{"compound": "Au₄Ag₆Al₅Ba₅Se₂₀", "space_group": "#148", "method": "ML-r2SCAN meta-GGA", "absorption of a small sphere in water (400 to 700 nm) [μm²/μm³]": 3.83}
{"compound": "Ca₂ScGe₂Pd₂Ru₂", "space_group": "#225", "method": "ML-r2SCAN meta-GGA", "absorption of a small sphere in water (400 to 700 nm) [μm²/μm³]": 18.1}
{"compound": "Pb₈Ni₃Al₄Ca₃", "space_group": "#225", "method": "ML-r2SCAN meta-GGA", "absorption of a small sphere in water (400 to 700 nm) [μm²/μm³]": 12.1}
{"compound": "PtCo₃CaB", "space_group": "#191", "method": "ML-r2SCAN meta-GGA", "absorption of a small sphere in water (400 to 700 nm) [μm²/μm³]": 15.8}
{"compound": "AlGaPt₂Ba", "space_group": "#119", "method": "ML-r2SCAN meta-GGA", "absorption of a small sphere in water (400 to 700 nm) [μm²/μm³]": 26.5}
{"compound": "HgNb₇Ge₃BC", "space_group": "#140", "method": "ML-r2SCAN meta-GGA", "absorption of a small sphere in water (400 to 700 nm) [μm²/μm³]": 11.9}
{"compound": "Sr3MgAl2Si4Au5", "space_group": "C2/m", "method": "ML-r2SCAN meta-GGA", "absorption of a small sphere in water (400 to 700 nm) [μm²/μm³]": 16.4}
{"compound": "PtCl₂Ga₂", "space_group": "#65", "method": "ML-r2SCAN meta-GGA", "absorption of a small sphere in water (400 to 700 nm) [μm²/μm³]": 16.2}
{"compound": "Al₆CoLa", "space_group": "#123", "method": "ML-r2SCAN meta-GGA", "absorption of a small sphere in water (400 to 700 nm) [μm²/μm³]": 12.1}
{"compound": "NiTm₂Si₃", "space_group": "#69", "method": "ML-r2SCAN meta-GGA", "absorption of a small sphere in water (400 to 700 nm) [μm²/μm³]": 13.3}
{"compound": "Ir₄ThSr", "space_group": "#216", "method": "ML-r2SCAN meta-GGA", "absorption of a small sphere in water (400 to 700 nm) [μm²/μm³]": 13.5}
{"compound": "Y5TiSi2Ge3Ir2", "space_group": "I-4m2", "method": "ML-r2SCAN meta-GGA", "absorption of a small sphere in water (400 to 700 nm) [μm²/μm³]": 15.0}
{"compound": "Ti2NiPdCu2Pt2", "space_group": "P-4m2", "method": "ML-r2SCAN meta-GGA", "absorption of a small sphere in water (400 to 700 nm) [μm²/μm³]": 9.9}
{"compound": "Au₃Rh₅Bi₂Ba₆", "space_group": "#107", "method": "ML-r2SCAN meta-GGA", "absorption of a small sphere in water (400 to 700 nm) [μm²/μm³]": 19.9}
{"compound": "YCu10Zn2", "space_group": "Fmmm", "method": "ML-r2SCAN meta-GGA", "absorption of a small sphere in water (400 to 700 nm) [μm²/μm³]": 20.6}
{"compound": "IrB4", "space_group": "Immm", "method": "ML-r2SCAN meta-GGA", "absorption of a small sphere in water (400 to 700 nm) [μm²/μm³]": 11.2}
{"compound": "MgCo₃Sr₂Si₄", "space_group": "#115", "method": "ML-r2SCAN meta-GGA", "absorption of a small sphere in water (400 to 700 nm) [μm²/μm³]": 23.8}
{"compound": "CuBa₂As₂", "space_group": "#47", "method": "ML-r²SCAN+rVV10", "absorption of a small sphere in water (400 to 700 nm) [μm²/μm³]": 12.6}
{"compound": "Au₂Ba₃P₄", "space_group": "#12", "method": "ML-r²SCAN+rVV10", "absorption of a small sphere in water (400 to 700 nm) [μm²/μm³]": 14.6}
{"compound": "Zr₃HfPr", "space_group": "#107", "method": "ML-r2SCAN meta-GGA", "absorption of a small sphere in water (400 to 700 nm) [μm²/μm³]": 15.4}
{"compound": "AlMo₃CN", "space_group": "#164", "method": "ML-r2SCAN meta-GGA", "absorption of a small sphere in water (400 to 700 nm) [μm²/μm³]": 13.0}
{"compound": "PuSrSeS", "space_group": "#160", "method": "ML-r²SCAN+rVV10", "absorption of a small sphere in water (400 to 700 nm) [μm²/μm³]": 9.9}
{"compound": "AuAgZrHf", "space_group": "#99", "method": "ML-r2SCAN meta-GGA", "absorption of a small sphere in water (400 to 700 nm) [μm²/μm³]": 11.2}
{"compound": "Zn₅PtAg₆", "space_group": "#38", "method": "ML-r2SCAN meta-GGA", "absorption of a small sphere in water (400 to 700 nm) [μm²/μm³]": 22.5}